LiGa (space group P6/mmm) by ML-r2SCAN meta-GGA -> ΔEf -0.31 eV per atom
SrTi4O8 (space group P-1) by ML-r²SCAN+U and HSE06 -> static dielectric constant ε0 21.9
AlSn2Bi (space group P3m1), (01-11)-oriented surface by ML-r²SCAN+rVV10 -> γ_surf 0.60 J/m²
In0.3125Al0.5625Ga0.125Sb/In0.625Al0.375As0.75Sb0.25 interface, (001) orientation, at the in-plane lattice constant of InP by ML-HSE06 + SOC (remark: this method failed a lab check) -> VBO (In0.3125Al0.5625Ga0.125Sb relative to In0.625Al0.375As0.75Sb0.25) 0.57 eV
NiNb8O21 (space group P2/c), (100)-oriented surface by ML-r2SCAN meta-GGA -> γ_surf 0.96 J/m²
monolayer HfSe2 on Ta2Se by ML-r²SCAN+rVV10 with HSE06 band edges (remark: this method failed a lab check) -> barrier height ΦBn 0.18 eV
CaGd2O4 (space group Pnma) by ML-r²SCAN+U (remark: without LO-TO splitting) -> top zone-centre optical mode 622 1/cm
Ra2Cu2NpS5 (space group C2/m), temperature: 300 by ML-r²SCAN+rVV10 -> isotropic average of the lattice thermal conductivity tensor at 300 K without isotopic disorder (phonon Boltzmann equation, r2SCAN meta-GGA) 2.43 W m-1 K-1
CuAl3P2Se2 (space group P-4m2), Si_P center, defect formation energy minimized over growth conditions by ML-r²SCAN with HSE06 band edges (remark: further charges may be stable) -> formation energy with the Fermi level at midgap 0.96 eV
Pr2Rb3SbO6 (space group C2/m) by ML-HSE06 hybrid DFT (remark: 4f levels left out) -> predicted VBM–CBM gap 3.45 eV
Na2Se (space group Fm-3m) by ML-r²SCAN and r²SCAN+rVV10 -> electronic contribution to the dielectric constant 3.52
Ti6GaN4 (space group Pmmn) by ML-r2SCAN meta-GGA -> shear modulus G 127 GPa
ordered Hg0.25Zn0.75Se (space group Pmn2_1), P_Se center by an ML model of the study of a defect (r²SCAN, against HSE06's band edges) (remark: further charges may be stable) -> defect formation energy (DFE) with EF at the center of the band gap, under defect-favoring growth conditions 0.97 eV
K2LaS3 (space group C2/m) by ML-r²SCAN+rVV10 -> average electron effective mass 2.70 m₀
Yb2Pr4Sn6O21 (space group Fd-3m) by ML-r2SCAN meta-GGA (remark: without LO-TO splitting) -> top zone-centre optical mode 726 1/cm
HoYB4 (space group Pbam) by ML-DFT (PBEsol) -> electron-phonon resistivity at 300 K 22.8 uOhm cm
NaI(100)/Si(100) interface, coincidence cell 2 by ML-r²SCAN+rVV10 (remark: this method failed a lab check) -> work of separation per unit area 0.41 J/m²
In(101) on VSi-ended V3Si(001) (A15 structure) by ML-r²SCAN+rVV10 (remark: this method failed a lab check) -> interface separation energy 2.44 J/m²
ordered TiIn0.5Al1.5 (space group I-42m) by ML-r2SCAN meta-GGA -> plasma energy ħω_p 2.79 eV
Rb2Sn2BiI (space group P3m1) by ML-r²SCAN+rVV10 -> ΔEf -0.66 eV per atom
RbCaDySe3 (space group P2_1/m), Va_Se center by ML-DD-RSH-CAM (remark: further charges may be stable; 4f levels left out) -> E(-/0) - E_VBM 3.43 eV
crystalline Ir3Sn–a-ZrO2 interface, with 2 interfacial O atoms per nm² by ML-r2SCAN meta-GGA (remark: a learned potential made the glass) -> work per unit area to separate the interface without relaxation 1.82 J/m²
Ta(110)/Rb2S3(110) interface, coincidence cell 2 by ML-r²SCAN+rVV10 (remark: this method failed a lab check) -> work of separation per unit area 2.62 J/m²
Zn3CoCu3Pd (space group C2/m) by ML-r2SCAN meta-GGA -> electron-phonon resistivity at 300 K 8.3 uOhm cm